At the ML-r2SCAN level, a (110)-oriented surface of LaSn₂ (#65) shows a WF of 3.78 eV.